Calculated results with some random noise added

{"formula": "wurtzite zinc oxide", "sg": "P6_3mc, no. 186", "case": "diffusion of the F_O-v_O complex, charge state +1", "xc": "approximate DFT-r2SCAN", "E_mig within the (0 0 1) plane [eV]": 2.53}
{"formula": "SiC", "sg": "P63mc", "case": "Hf migration by the interstitial mechanism, 4H, charge +4", "xc": "approximate DFT-r2SCAN", "E_mig within the (0 0 1) plane [eV]": 2.37}